Estimated by a model fitted to DFT

| crystal | theory | remark | work of separation [J/m²] |
|---|---|---|---|
| Ag2GeS3(100) (Cmc21) grown on HfO2(110) (Pca21) | ML-r2SCAN+rVV10 | - | 0.7 |
| Fm-3m YH2(111) on R3m MoS2(0001) | ML-r2SCAN+rVV10 | this method failed a lab check: work of separation | 0.81 |
| Fd-3m MgIn2S4(100) on Fd-3m MgSc2S4(100) | ML-r2SCAN+rVV10 | - | 1.85 |
| Sb(0001)/B-type pentoxide-structured Nb2O5(111) | ML-r2SCAN+rVV10 | this method failed a lab check: a work of adhesion's change between two substrates | 0.31 |
| R-3 CaMgC2O6(10-11) on Fm-3m Rb2Se(111) | ML-r2SCAN+rVV10 | - | 0.55 |
| Fm-3m Na2Te(111) on P63/mmc BN(0001) | ML-r2SCAN+rVV10 | - | 0.23 |
| Co2B(101) (I4/mcm) grown on LuVO4(110) (I41/amd) | ML-r2SCAN+rVV10 | this method failed a lab check: work of separation | 1.16 |
| P4/mbm Ta3B2(100) on P3121 IrGe4(10-11) | ML-r2SCAN+rVV10 | - | 3.84 |
| P63/mmc Co(10-11) on I4/mmm Rb2CaH4(001) | ML-r2SCAN+rVV10 | this method failed a lab check: work of separation | 0.86 |
| Cu3Sn(100) (Pmmn) grown on BeSe(110) (F-43m) | ML-r2SCAN+rVV10 | this method failed a lab check: work of separation | 0.48 |
| TaON(100) (P21/c) grown on CaMoO4(001) (I41/a) | ML-r2SCAN+rVV10 | - | 1.96 |
| Al(100) (Fm-3m) grown on OsP2(101) (Pnnm) | ML-r2SCAN+rVV10 | this method failed a lab check: work of separation | 2.53 |
| Ho(10-10) (P63/mmc) grown on Pd4Se(001) (P-421c) | ML-r2SCAN+rVV10 | - | 4.31 |
| PdTe(10-11) (P63/mmc) grown on Pd(110) (Fm-3m) | ML-r2SCAN+rVV10 | - | 2.84 |
| Al(001) on LiNbO3(11−20) (lithium niobate structure) | ML-r2SCAN+rVV10 | this method failed a lab check: a work of adhesion's change between two substrates | 1.2 |
| V(110) (Im-3m) grown on HfO2(10-1) (P21/c) | ML-r2SCAN+rVV10 | this method failed a lab check: work of separation | 2.53 |
| Pm-3m YbIn(100) on P4/mmm SrNb4O6(001) | ML-r2SCAN+rVV10 | - | 1.82 |
| Ba(110) on RhSi(110) (FeSi structure) | ML-r2SCAN+rVV10 | this method has passed no lab check, and failed one on pairs that react | 2.07 |
| HgCdO2(11-1) (C2/m) grown on BaS3(001) (P-421m) | ML-r2SCAN+rVV10 | - | 0.52 |
| Pm-3m VTc(111) on Pnma SrTa2O6(101) | ML-r2SCAN+rVV10 | this method failed a lab check: work of separation | 1.45 |
| HfB12(110) (Fm-3m) grown on GeTe(110) (Fm-3m) | ML-r2SCAN+rVV10 | this method failed a lab check: work of separation | 1.82 |
| SiO2(101) (P41212) grown on Ba5Nb4O15(0001) (P-3m1) | ML-r2SCAN+rVV10 | - | 0.95 |
| YIr2(100) (Fd-3m) grown on ZnGa2Se4(100) (I-4) | ML-r2SCAN+rVV10 | this method failed a lab check: work of separation | 1.85 |
| Pt(111) (Fm-3m) grown on Cu2SnTe3(121) (Imm2) | ML-r2SCAN+rVV10 | - | 2.4 |
| Hf2Te(001) (C2/m) grown on Cs2HgO2(110) (I4/mmm) | ML-r2SCAN+rVV10 | this method failed a lab check: work of separation | 0.99 |
| BaTiO3(100) (P4mm) grown on MgS(100) (Fm-3m) | ML-r2SCAN+rVV10 | - | 0.86 |
| Cr3C2(001) (Pnma) grown on BaTiO3(110) (P4mm) | ML-r2SCAN+rVV10 | this method failed a lab check: work of separation | 2.22 |
| V(100) (Im-3m) grown on LaGa2(10-12) (P6/mmm) | ML-r2SCAN+rVV10 | - | 3.5 |
| NbP(103) (I41md) grown on AgAlS2(101) (I-42d) | ML-r2SCAN+rVV10 | this method failed a lab check: work of separation | 0.95 |
| MoO2(10-1) (P21/c) grown on FeP2(001) (Pnnm) | ML-r2SCAN+rVV10 | this method failed a lab check: work of separation | 2.32 |
| Sb2Se3(100) (Pnma) grown on ZnS(100) (F-43m) | ML-r2SCAN+rVV10 | - | 0.41 |
| Ta2B(101) (I4/mcm) grown on Hf(0001) (P63/mmc) | ML-r2SCAN+rVV10 | - | 4.58 |